Surrogate-model predictions

Pm-3m NdCd(110) on P63/mmc Er(0001) by estimated r²SCAN+rVV10 -> work of separation W_sep 2.19 J/m^2
Fm-3m ThN(100) on Pm-3m Na3OCl(100) by estimated r²SCAN+rVV10 (remark: this method failed a lab check: work of separation) -> work of separation W_sep 1.65 J/m^2
P3121 IrGe4(0001) on Fd-3m Bi2Ru2O7(111) by estimated r²SCAN+rVV10 -> work of separation W_sep 2.04 J/m^2
Pd2Si(11−21)/CuZn(110) interface by estimated r²SCAN+rVV10 (remark: this method has passed no lab check, and failed one on pairs that react) -> work of separation W_sep 2.69 J/m^2
Fm-3m Yb(111) on Pm-3m VTc(111) by estimated r²SCAN+rVV10 -> work of separation W_sep 2.84 J/m^2
Fm-3m Pd(111)/Pm-3m NiAl(111) by estimated r²SCAN+rVV10 -> work of separation W_sep 4.26 J/m^2
R-3m B6O(10-11)/Pnnm FeAs2(010) by estimated r²SCAN+rVV10 -> work of separation W_sep 2.78 J/m^2
Fddd TiGe2(010) on P63/mcm Ta5N6(0001) by estimated r²SCAN+rVV10 -> work of separation W_sep 2.6 J/m^2
I41md NbAs(001)/Fm-3m CaF2(111) by estimated r²SCAN+rVV10 (remark: this method failed a lab check: work of separation) -> work of separation W_sep 1.06 J/m^2
Pnma PtSi(101) on Pa-3 PdAs2(111) by estimated r²SCAN+rVV10 -> work of separation W_sep 2.19 J/m^2
Fd-3m LuRh2(111)/Fm-3m Au(111) by estimated r²SCAN+rVV10 -> work of separation W_sep 3.3 J/m^2
P63/mmc MnTe(10-10)/P4/nmm PrOBr(001) by estimated r²SCAN+rVV10 -> work of separation W_sep 0.23 J/m^2
P-6m2 TaN(10-11) on P-3m1 MgBr2(0001) by estimated r²SCAN+rVV10 (remark: this method failed a lab check: work of separation) -> work of separation W_sep 0.45 J/m^2
Pm-3n Mo3Si(110)/Pm-3m LiTl(110) by estimated r²SCAN+rVV10 -> work of separation W_sep 2.5 J/m^2
Im-3m Fe(110) on Fm-3m SrSe(100) by estimated r²SCAN+rVV10 (remark: this method failed a lab check: work of separation) -> work of separation W_sep 1.04 J/m^2
P63/mmc Ru2B3(10-12) on Pm-3m LuPd(110) by estimated r²SCAN+rVV10 -> work of separation W_sep 3.69 J/m^2
P4/nmm LaOF(101)/P-3m1 BaMg2Sb2(0001) by estimated r²SCAN+rVV10 -> work of separation W_sep 0.97 J/m^2
P4/mmm CoPt(001)/P63/m LaBr3(10-10) by estimated r²SCAN+rVV10 (remark: this method failed a lab check: work of separation) -> work of separation W_sep 0.77 J/m^2
I4/mmm In(001)/P63/mcm Nb5N6(10-10) by estimated r²SCAN+rVV10 -> work of separation W_sep 2.12 J/m^2
Pnma ZrPtGe(001)/Cmcm ZrSi(010) by estimated r²SCAN+rVV10 -> work of separation W_sep 2.93 J/m^2
Fm-3m Ir(111)/I-42m Ag2BaGeS4(110) by estimated r²SCAN+rVV10 (remark: this method failed a lab check: work of separation) -> work of separation W_sep 1.69 J/m^2
Fm-3m Co2MnSn(111)/P42/nmc ZrO2(001) by estimated r²SCAN+rVV10 (remark: this method failed a lab check: work of separation) -> work of separation W_sep 2.01 J/m^2
Pbcn W2C(010) on Fd-3m HfW2(110) by estimated r²SCAN+rVV10 -> work of separation W_sep 5.76 J/m^2
I-43d Cu15Si4(100)/P42/ncm AuI(001) by estimated r²SCAN+rVV10 (remark: this method failed a lab check: work of separation) -> work of separation W_sep 0.62 J/m^2